Estimated by a model fitted to DFT

When fcc Cu(110) deposited on trigonal CaSb2O6(11-20) is calculated with ML-r²SCAN+rVV10 (remark: this method failed a lab check: work of separation), the work of separation (WoS) is 1.66 J/m2.
We ran ML-r²SCAN+rVV10 on fcc Cu(110) deposited on orthorhombic AlInN2(110) [wurtzite (10-10)] (remark: this method failed a lab check: work of separation) and found that its work of separation (WoS) is 2.11 J/m2.
When cubic LuRh2(110) deposited on hexagonal Sr(0001) is calculated with ML-r²SCAN+rVV10, the work of separation (WoS) is 2.57 J/m2.
When P-3m1 NiTe2(0001) on Fd-3m Si(110) is calculated with ML-r²SCAN+rVV10 (remark: this method failed a lab check: work of separation), the work of separation (WoS) is 1.09 J/m2.
We ran ML-r²SCAN+rVV10 on P213 PtAl(100) on Fd-3m Si(100) (remark: this method failed a lab check: work of separation) and found that its work of separation (WoS) is 2.18 J/m2.
We ran ML-r²SCAN+rVV10 on cubic SrTiO3(110) deposited on tetragonal InGaP2(112) [zincblende (110)] and found that its work of separation (WoS) is 1.22 J/m2.
When R-3m PtCoO2(0001) on P3221 SiO2(10-11) is calculated with ML-r²SCAN+rVV10 (remark: this method failed a lab check: work of separation), the work of separation (WoS) is 3.35 J/m2.
We ran ML-r²SCAN+rVV10 on hexagonal Cr2AlC(0001) deposited on pyrochlore Gd2Ti2O7(100) (remark: this method failed a lab check: work of separation) and found that its work of separation (WoS) is 1.82 J/m2.
We ran ML-r²SCAN+rVV10 on orthorhombic CaNb2O4(100) deposited on defect chalcopyrite ZnIn2Se4(100) and found that its work of separation (WoS) is 1.28 J/m2.
When Re(0001) in contact with Pd-terminated delafossite-structured PdCoO2(0001) is calculated with ML-r²SCAN+rVV10 (remark: this method has passed no lab check, and failed one on pairs that react), the interfacial cleavage energy is 5.58 J/m2.
When hexagonal CrSb(10-10) deposited on cubic ScPt3(100) is calculated with ML-r²SCAN+rVV10, the work of separation (WoS) is 2.82 J/m2.
We ran ML-r²SCAN+rVV10 on orthorhombic ZrGe2(010) deposited on monoclinic NbTe2(10-1) and found that its work of separation (WoS) is 1.25 J/m2.
When Fm-3m NiSi2(111) on C2221 Y3TaO7(110) is calculated with ML-r²SCAN+rVV10 (remark: this method failed a lab check: work of separation), the work of separation (WoS) is 2.42 J/m2.
We ran ML-r²SCAN+rVV10 on tetragonal TaO2(101) deposited on tetragonal Pt3Ge(101) and found that its work of separation (WoS) is 3.37 J/m2.
When trigonal MgO2H2(0001) deposited on paraelectric BaAl2O4(0001) is calculated with ML-r²SCAN+rVV10, the work of separation (WoS) is 1.27 J/m2.
When cubic NbO(100) deposited on cubic PbSe(100) is calculated with ML-r²SCAN+rVV10 (remark: this method failed a lab check: work of separation), the work of separation (WoS) is 1.92 J/m2.